Estimated by a model fitted to DFT

1. β-Ga2O3, nearest-neighbor pair of a Na atom at an interstitial site and substitutional Li on the Ga sublattice: ML-predicted HSE06 (remark: shallow levels aren't counted) (0/-1) level measured from the valence band maximum 1.08 eV
2. MgO (Fm-3m), one Sb atom in place of a host Mg atom and Cd at a site normally held by Mg on neighbouring sites: surrogate HSE06 binding energy with the Fermi level at the conduction band's bottom 0.2 eV
3. HfSiO4 (I41/amd), Cu_Si-H_i complex: estimated HSE06 (remark: shallow levels aren't counted) ε(+1/0) referenced to the valence band edge 1.01 eV
4. monoclinic ZrO2 (P21/c), nearest-neighbour configuration of the V_O defect and an extra F atom between lattice sites: ML-estimated HSE06 binding energy (attraction positive) for v_O(+2) + F_i(-1) → v_O–F_i(+1) 1.62 eV
5. 2H-WSe2 (P63/mmc), complex of carbon at a selenium site and a sodium interstitial: ML-predicted HSE06 pair binding energy (C_Se(-2) + Na_i(+1) → C_Se–Na_i(-1)) 1.21 eV
6. cubic Y2O3 (Ia-3), Si_Y substitutional defect and an interstitial Ni atom side by side: surrogate HSE06 binding energy for E_F pinned at mid-gap 0.75 eV
7. monoclinic HfO2 (P21/c), Ti occupying one Hf site paired with interstitial Fe at nearest-neighbour distance: surrogate HSE06 (remark: shallow levels aren't counted) ε(+2/+1) above the valence band maximum 2.51 eV
8. GeO2 (P42/mnm), Mn migration by the interstitial mechanism, rutile, charge +2: surrogate r2SCAN kinetic barrier to long-range diffusion 0.56 eV
9. Nb (Im-3m), In migration by the vacancy mechanism, bcc, on Nb's site, paired with a vacancy of Nb: estimated r2SCAN rate-limiting migration barrier 1.04 eV
10. α-Al2O3 (R-3c), complex of indium replacing an aluminum atom and nitrogen in place of one oxygen atom: ML-HSE06 binding energy (positive if they attract) (between neutral defects) 0.15 eV
11. bixbyite In2O3 (Ia-3), nearest-neighbor pair of a S_O substitution and a N atom occupying an O site: ML-HSE06 binding energy (positive if they attract) (N_O(+1) + S_O(+2) → N_O–S_O(+3)) 1.53 eV
12. wurtzite ZnO, P at an O site next to a Sn atom occupying a Zn site: ML-predicted HSE06 (remark: shallow levels aren't counted) transition level above valence band (+2/+1) 0.36 eV
13. fluorite CaF2, aluminum at a calcium site paired with an Al_Ca substitution: ML-estimated HSE06 pair binding energy (Al_Ca(-1) + Al_Ca(0) → Al_Ca–Al_Ca(-1)) 1.01 eV
14. GaP (F-43m), S migration by the interstitial mechanism, zinc-blende, charge 0: estimated r2SCAN migration barrier 1.01 eV
15. beta-Si3N4 (P63/m), S substituting for N beside a B atom occupying a Si site: ML-predicted HSE06 (remark: shallow levels aren't counted) CBM-referenced depth of ε(+1/0) 5.65 eV
16. wurtzite GaN, Ca_Ga-Ge_Ga pair: ML-HSE06 binding energy evaluated at mid-gap 0.56 eV